1. Al₃Pd₅ [Pbam], aluminum–palladium anti-site defect pair, charge: 0: ML-DFT-r2SCAN site-exchange energy for two neighboring atoms 1.25 eV
2. ordered ZrSe₀.₅S₁.₅ [Pm], sulfur–selenium anti-site defect pair, charge: 0: ML-r2SCAN+rVV10 site-exchange energy for two neighboring atoms -0.07 eV
3. Hf2Se3 [R-3], Hf and Se on each other's sites, charge: 0: ML-DFT-r2SCAN site-exchange energy for two neighboring atoms 7.59 eV
4. Ir₃O₈Ti [Immm], iridium–titanium anti-site defect pair, charge: 0: ML-DFT-r2SCAN site-exchange energy for two neighboring atoms -0.16 eV
5. Ag₂AuLiMg₂Sc₂ [P-4m2], silver–lithium anti-site defect pair, charge: 0: ML-DFT-r2SCAN site-exchange energy for two neighboring atoms -0.03 eV
6. MnSi₂Zr [Pbam], manganese–silicon anti-site defect pair, charge: 0: ML-DFT-r2SCAN site-exchange energy for two neighboring atoms 2.08 eV
7. OSe₃Zn₄ [R3m], oxygen–zinc anti-site defect pair, charge: 0: ML-r2SCAN+rVV10 site-exchange energy for two neighboring atoms 5.30 eV
8. TiCo2As [Fm-3m], As and Co on each other's sites, charge: 0: ML-r2SCAN+rVV10 site-exchange energy for two neighboring atoms 2.59 eV
9. trilead diarsenate (Pb₃(AsO₄)₂) [C2/c], oxygen–arsenic anti-site defect pair, charge: 0: ML-DFT-r2SCAN site-exchange energy for two neighboring atoms 7.80 eV
10. AuCa₂ [I4/mmm], gold–calcium anti-site defect pair, charge: 0: ML-DFT-r2SCAN site-exchange energy for two neighboring atoms 2.25 eV
11. Ge₃Mn₃Pd₁₉Sc₃ [Pmmm], manganese–palladium anti-site defect pair, charge: 0: ML-DFT-r2SCAN site-exchange energy for two neighboring atoms 0.18 eV
12. BaGeY [P2₁3], yttrium–germanium anti-site defect pair, charge: 0: ML-DFT-r2SCAN site-exchange energy for two neighboring atoms 3.00 eV
13. Sn₃Zr₂ [Fdd2], tin–zirconium anti-site defect pair, charge: 0: ML-DFT-r2SCAN site-exchange energy for two neighboring atoms 2.39 eV
14. Cu₃FeO₄SnTi₃ [Cmcm], copper–titanium anti-site defect pair, charge: 0: ML-DFT-r2SCAN site-exchange energy for two neighboring atoms 2.10 eV
15. trichromium dicarbide (Cr₃C₂) [P2₁/m], carbon–chromium anti-site defect pair, charge: 0: ML-DFT-r2SCAN site-exchange energy for two neighboring atoms 6.27 eV
16. PdRuSr [Fddd], strontium–palladium anti-site defect pair, charge: 0: ML-DFT-r2SCAN site-exchange energy for two neighboring atoms 2.82 eV
17. P₂SZn₂ [I-4m2], sulfur–zinc anti-site defect pair, charge: 0: ML-DFT-r2SCAN site-exchange energy for two neighboring atoms 4.57 eV
18. AgNbTe₅ [Cmcm], niobium–silver anti-site defect pair, charge: 0: ML-r2SCAN+rVV10 site-exchange energy for two neighboring atoms 2.24 eV
19. Ge₂Ni₃Sn [P6/mmm], nickel–germanium anti-site defect pair, charge: 0: ML-DFT-r2SCAN site-exchange energy for two neighboring atoms 2.02 eV
20. Ag₆GeMoO₈ [I4₁/amd], silver–germanium anti-site defect pair, charge: 0: ML-DFT-r2SCAN site-exchange energy for two neighboring atoms 4.04 eV
21. NbIn3 [I4/mmm], In and Nb on each other's sites, charge: 0: ML-DFT-r2SCAN site-exchange energy for two neighboring atoms 2.71 eV
22. Ag₃Ba₃V₄ [Cmmm], barium–silver anti-site defect pair, charge: 0: ML-DFT-r2SCAN site-exchange energy for two neighboring atoms 1.75 eV
23. MnNbP [P-62m], phosphorus–niobium anti-site defect pair, charge: 0: ML-DFT-r2SCAN site-exchange energy for two neighboring atoms 3.77 eV
24. ordered In₀.₅Ga₀.₅N [I-42d], gallium–indium anti-site defect pair, charge: 0: ML-DFT-r2SCAN site-exchange energy for two neighboring atoms 0.27 eV
25. HfIrRhSn [F-43m], rhodium–iridium anti-site defect pair, charge: 0: ML-DFT-r2SCAN site-exchange energy for two neighboring atoms -0.10 eV
26. ordered Zn₀.₁₂₅Cd₀.₈₇₅Te [F-43m], cadmium–zinc anti-site defect pair, charge: 0: ML-r2SCAN+rVV10 site-exchange energy for two neighboring atoms -0.08 eV
27. Si₇Sr₅ [P-62m], strontium–silicon anti-site defect pair, charge: 0: ML-DFT-r2SCAN site-exchange energy for two neighboring atoms 3.25 eV
28. BiO₆TaZr [P-31c], tantalum–bismuth anti-site defect pair, charge: 0: ML-DFT-r2SCAN site-exchange energy for two neighboring atoms 2.53 eV
29. AlNiSc [Imma], nickel–scandium anti-site defect pair, charge: 0: ML-DFT-r2SCAN site-exchange energy for two neighboring atoms 2.20 eV
30. TaOsSi [I41md], Ta and Os on each other's sites, charge: 0: ML-DFT-r2SCAN site-exchange energy for two neighboring atoms 0.89 eV
31. BaHfKNbO₆ [F-43m], niobium–hafnium anti-site defect pair, charge: 0: ML-DFT-r2SCAN site-exchange energy for two neighboring atoms 1.22 eV
32. vanadium-gallium (V₃Ga) [P6₃/mmc], gallium–vanadium anti-site defect pair, charge: 0: ML-DFT-r2SCAN site-exchange energy for two neighboring atoms 0.92 eV